Machine-learning estimates for real and hypothetical materials.

Calculations on amorphous Si0.87Al0.13O1.41N0.35 with ML-r2SCAN+rVV10 (remark: a learned potential made the glass) yield a density of 2.5 g/cm³.

With ML-r²SCAN, we obtain for amorphous Fe57Ca15B28 (at.%) (remark: a learned potential made the glass) a density of 5.3 g/cm³.

Calculations on amorphous Ge17Si24Te59 (at.%) with ML-r2SCAN+rVV10 (remark: a learned potential made the glass) yield a density of 4.6 g/cm³.

Calculations on amorphous In27Ag8Ge50Se15 (at.%) with ML-r2SCAN+rVV10 (remark: a learned potential made the glass) yield a density of 6.0 g/cm³.

With ML-r²SCAN, we obtain for amorphous Co49Ta16B20Si15 (remark: a learned potential made the glass) a density of 9.8 g/cm³.

With ML-r2SCAN+rVV10, we obtain for amorphous TeO2–Ta2O5–TiO2 (73.6 mol% TeO2, 14.9 mol% Ta2O5, 11.5 mol% TiO2) (remark: a learned potential made the glass) a density of 6.0 g/cm³.

Calculations on amorphous Ta47Co30B23 (at.%) with ML-r²SCAN (remark: a learned potential made the glass) yield a density of 13.5 g/cm³.

With ML-r2SCAN+rVV10, we obtain for amorphous B2O3–SiO2–SrO (63.9 mol% B2O3, 23 mol% SiO2, 13.1 mol% SrO) (remark: a learned potential made the glass) a density of 2.3 g/cm³.

Calculations on amorphous Ge16As44Se40 (at.%) with ML-r2SCAN+rVV10 (remark: a learned potential made the glass) yield a density of 4.5 g/cm³.

Calculations on amorphous Fe52W11B37 (at.%) with ML-r²SCAN (remark: a learned potential made the glass) yield a density of 9.0 g/cm³.

With ML-r2SCAN+rVV10, we obtain for amorphous Ba50Zr50 oxide (remark: a learned potential made the glass) a density of 5.3 g/cm³.

With ML-r2SCAN+rVV10, we obtain for amorphous Si0.82Ta0.18O0.72N0.91 (remark: a learned potential made the glass) a density of 4.1 g/cm³.

Calculations on amorphous As28Te25Se42S5 (at.%) with ML-r2SCAN+rVV10 (remark: a learned potential made the glass) yield a density of 4.7 g/cm³.

Calculations on amorphous Ta2O5–SiO2–TiO2–GeO2 (48.1 mol% Ta2O5, 28.1 mol% SiO2, 19.3 mol% TiO2, 4.4 mol% GeO2) with ML-r2SCAN+rVV10 (remark: a learned potential made the glass) yield a density of 6.0 g/cm³.

Calculations on amorphous Ag51Se49 (at.%) with ML-r2SCAN+rVV10 (remark: a learned potential made the glass) yield a density of 7.0 g/cm³.

Calculations on amorphous As6Ge5Sb3Te86 with ML-r2SCAN+rVV10 (remark: a learned potential made the glass) yield a density of 5.7 g/cm³.

Calculations on amorphous Hf82Zr14Sc4 oxynitride with 61% N with ML-r2SCAN+rVV10 (remark: a learned potential made the glass) yield a density of 9.3 g/cm³.

Calculations on amorphous Al2O3–Sc2O3–SiO2–Nb2O5 (27.9 mol% Al2O3, 19.7 mol% Sc2O3, 36.1 mol% SiO2, 16.4 mol% Nb2O5) with ML-r2SCAN+rVV10 (remark: a learned potential made the glass) yield a density of 3.5 g/cm³.

With ML-r2SCAN+rVV10, we obtain for amorphous SiO2–La2O3–HfO2 (56.1 mol% SiO2, 22 mol% La2O3, 22 mol% HfO2) (remark: a learned potential made the glass) a density of 5.2 g/cm³.

Calculations on amorphous BaO–Al2O3–ZrO2 (49.4 mol% BaO, 23.5 mol% Al2O3, 27.2 mol% ZrO2) with ML-r2SCAN+rVV10 (remark: a learned potential made the glass) yield a density of 4.6 g/cm³.

With ML-r2SCAN+rVV10, we obtain for amorphous Si63Co37 oxide (remark: a learned potential made the glass) a density of 2.9 g/cm³.

With ML-r2SCAN+rVV10, we obtain for amorphous Si62Al25Ca13 oxide (remark: a learned potential made the glass) a density of 2.5 g/cm³.

Calculations on amorphous Ta65Ti18Si8Ga9 oxide with ML-r2SCAN+rVV10 (remark: a learned potential made the glass) yield a density of 6.4 g/cm³.

Calculations on amorphous Ga30Ge23Te47 (at.%) with ML-r2SCAN+rVV10 (remark: a learned potential made the glass) yield a density of 5.4 g/cm³.